Estimates for ideal, clean interfaces

F-43m aluminum antimonide (110)/R-3m AgScO2(01-12) by ML-r2SCAN+rVV10 => interface separation energy 0.64 J/m^2